# Neural-network predictions for real and hypothetical materials

compound	method	remark	E_c − E_F at the interface [eV]
monolayer antimonene on VTe2	ML-r²SCAN+rVV10 with HSE06 band edges	this method failed a lab check	1.23